Surrogate-model predictions for possibly hypothetical materials.

amorphous Si0.81Al0.13P0.06O1.965 was studied in ML-r2SCAN+rVV10 (remark: a learned potential made the glass), where its density equals 2.3 g/cm³.

amorphous Si48La48Ni4 oxide was studied in ML-r2SCAN+rVV10 (remark: a learned potential made the glass), where its density equals 4.7 g/cm³.

amorphous Si0.46Se0.24S0.3 was studied in ML-r2SCAN+rVV10 (remark: a learned potential made the glass), where its density equals 2.5 g/cm³.

Within ML-DFT (r2SCAN), amorphous Zr59Ti13Fe21Ni7 (remark: a learned potential made the glass) is found to have a density of 6.7 g/cm³.

amorphous Ga0.65Hf0.17Zn0.1Sn0.08O1.575 was studied in ML-r2SCAN+rVV10 (remark: a learned potential made the glass), where its density equals 6.3 g/cm³.

Within ML-r2SCAN+rVV10, amorphous SiBBaOxNy (Si:B:Ba = 85:8:7, O:N = 70:30) (remark: a learned potential made the glass) is found to have a density of 2.7 g/cm³.

amorphous Ge0.45As0.18Sb0.08Te0.29 was studied in ML-r2SCAN+rVV10 (remark: a learned potential made the glass), where its density equals 5.4 g/cm³.

amorphous Ge0.79Ba0.11Zn0.1O1.79 was studied in ML-r2SCAN+rVV10 (remark: a learned potential made the glass), where its density equals 4.3 g/cm³.

Within ML-r2SCAN+rVV10, amorphous Ga0.05Ge0.4As0.26S0.29 (remark: a learned potential made the glass) is found to have a density of 4.3 g/cm³.

Within ML-r2SCAN+rVV10, amorphous Ta0.46Pb0.34Bi0.2O1.79 (remark: a learned potential made the glass) is found to have a density of 8.2 g/cm³.

amorphous SiSrOxNy (Si:Sr = 55:45, O:N = 23:77) was studied in ML-r2SCAN+rVV10 (remark: a learned potential made the glass), where its density equals 3.8 g/cm³.

amorphous Ta0.62Si0.23Al0.15O2.235 was studied in ML-r2SCAN+rVV10 (remark: a learned potential made the glass), where its density equals 5.8 g/cm³.

amorphous B66Si34 oxide was studied in ML-r2SCAN+rVV10 (remark: a learned potential made the glass), where its density equals 2.0 g/cm³.

amorphous Ge0.03As0.17Te0.8 was studied in ML-r2SCAN+rVV10 (remark: a learned potential made the glass), where its density equals 5.6 g/cm³.

Within ML-r2SCAN+rVV10, amorphous P0.12Se0.59S0.29 (remark: a learned potential made the glass) is found to have a density of 3.4 g/cm³.

Within ML-r2SCAN+rVV10, amorphous LaScAlOxNy (La:Sc:Al = 45:42:13, O:N = 69:31) (remark: a learned potential made the glass) is found to have a density of 5.1 g/cm³.